Compound, Symmetry, Functional, Predicted electronic band gap [eV]
Zn₆Co₉Ni₃Ir₂Rh₆₀, "F222, #22", ML-r²SCAN, 0.0